compound  space group  theory  energy separation between the two highest valence bands [eV]
tetragonal FrMgP  P4/nmm  ML-r²SCAN+rVV10  0.000
orthorhombic K₂Mg₃SiAs₄  C222  ML-DFT-r2SCAN  0.219
triclinic C₉H₉Cl₂N₃O₃Se  P1̄  ML-r²SCAN+rVV10  0.031
CaAs2  P21/c  ML-DFT-r2SCAN  0.185
orthorhombic MgAl₃CO₆(BO₃)  Pnma  ML-DFT-r2SCAN  0.001
PrSbSe3  R3m  ML-r²SCAN+rVV10  0.855
CsRb2KCl4  P2/m  ML-r²SCAN+rVV10  0.001
monoclinic LaCl₄  P2/m  ML-r²SCAN+rVV10  0.048
triclinic KNa₂InPb₂Br₁₂  P1̄  ML-r²SCAN+rVV10  0.032
monoclinic Y₂In₅F₂₁  P2/c  ML-DFT-r2SCAN  0.001
AlGa3P4  P-43m  ML-DFT-r2SCAN  0.000
orthorhombic Mg₄BAsSe₄  Cmc2₁  ML-r²SCAN+rVV10  0.034